Machine-learning estimates, not calculations

At the surrogate HSE06 level, a complex of Al on the Hf site and a Cu atom at an interstitial site in m-HfO2 shows a binding energy for Al_Hf(-1) + Cu_i(+1) → Al_Hf–Cu_i(0) of 1.07 eV. According to surrogate HSE06, a complex of Mg substituting for Si and a single B atom replacing Si at nearest-neighbour separation in 4H-SiC has a fixed-charge binding energy (q = -2) of -0.02 eV. At the ML-estimated HSE06 level, interstitial hydrogen paired with an extra, interstitial manganese atom in diamond-cubic Ge shows an energy released by the reaction H_i(-1) + Mn_i(+1) → H_i–Mn_i(0) of 1.63 eV. At the ML-estimated HSE06 level, the 1NN complex of substitutional N on the P site with a single Sn atom replacing In in zinc-blende InP shows a binding energy (attraction positive) for N_P(0) + Sn_In(+1) → N_P–Sn_In(+1) of -0.08 eV. At the estimated HSE06 level, the Ga_Al-Cl_i complex in wurtzite AlN shows a binding energy (attraction positive) for Ga_Al(0) + Cl_i(+1) → Ga_Al–Cl_i(+1) of 0.12 eV. At the surrogate HSE06 level, a complex of gallium at a silicon site and yttrium in place of one silicon atom in quartz (SiO2) (P3221) shows a binding energy for Ga_Si(0) + Y_Si(+1) → Ga_Si–Y_Si(+1) of 1.43 eV. According to estimated HSE06, Ca on La's site next to interstitial Fe in A-type La2O3 has a reaction energy gain for Ca_La(-1) + Fe_i(0) → Ca_La–Fe_i(-1) of 0.27 eV. At the surrogate HSE06 level, a nearest-neighbor pair of Sb replacing a Cu atom and F on the O site in Cu2O (Pn-3m) shows a fixed-charge binding energy for F_O(0) + Sb_Cu(+1) → F_O–Sb_Cu(+1) of 1.89 eV.